At the ML-r²SCAN+rVV10 level, Pd3In2Bi2 (space group C2/m) shows an elastic constant (C66) of 24.6 GPa. At the ML-r²SCAN+rVV10 level, Pm-3m LiTl(110) on I4/mcm KN3(100) shows an interface dipole of 1.40 eV. According to ML-r2SCAN, Hf5 La3 N4 Nb2 (space group Cmc2_1) has an interband ε2 (2 eV) of 17.8. According to ML-r²SCAN+rVV10, RhIn2Se2S2 (space group C2) has a mean sound speed of 2.03 km/s.